Machine-learning estimates, not calculations

diamond, Ge-on-C substitution paired with one Cr atom in an interstitial position at nearest-neighbour distance
functional: ML-HSE06
remark: shallow levels aren't counted
transition level below conduction band (+2/+1): 3.59 eV

wurtzite GaN, nearest-neighbor pair of a Na_i interstitial and interstitial F
functional: ML-estimated HSE06
remark: shallow levels aren't counted
ε(+1/0) measured down from the conduction band edge: 2.9 eV

cubic Sc2O3 (Ia-3), Y_Sc substitution next to an extra, interstitial Be atom
functional: ML-estimated HSE06
remark: shallow levels aren't counted
E_C − ε(+2/0): 1.15 eV

ZrSiO4 (I41/amd), In_Zr-H_i pair
functional: ML-estimated HSE06
remark: shallow levels aren't counted
charge transition level (+1/0) below the conduction band minimum: 6.36 eV